Surrogate-model predictions

NbSe₂(0001) [P6₃/mmc] on a Rb₂SnCl₆(111) [Fm-3m] substrate; ML-estimated r2SCAN+rVV10 (remark: this method failed a lab check: work of separation); work of separation per unit area: 0.27 J m-2
Im-3m W(111) on Pm-3m Pd3Sn(110); ML-estimated r2SCAN+rVV10; work of separation per unit area: 4.65 J m-2
CoAl(110) on KCl(001) (rock salt structure); ML-estimated r2SCAN+rVV10 (remark: this method failed a lab check: a work of adhesion's change between two substrates); interface separation energy: 0.35 J m-2
Rb₂PtC₂(11-20) [P-3m1] on a BaI₂(001) [Pnma] substrate; ML-estimated r2SCAN+rVV10; work of separation per unit area: 0.86 J m-2
Mo₃B₂(201) [P4/mbm] on a BaF₂(110) [Fm-3m] substrate; ML-estimated r2SCAN+rVV10 (remark: this method failed a lab check: work of separation); work of separation per unit area: 0.82 J m-2
Zr₂InN(0001) [P6₃/mmc] on a LiAlSi(110) [F-43m] substrate; ML-estimated r2SCAN+rVV10 (remark: this method failed a lab check: work of separation); work of separation per unit area: 2.93 J m-2
Zr₅Al₃C(10-10) [P6₃/mcm] on a Ru₅Si₃(110) [Pbam] substrate; ML-estimated r2SCAN+rVV10; work of separation per unit area: 4.05 J m-2
I4/mcm Fe2B(001) on Pca21 ZrO2(100); ML-estimated r2SCAN+rVV10 (remark: this method failed a lab check: work of separation); work of separation per unit area: 2.18 J m-2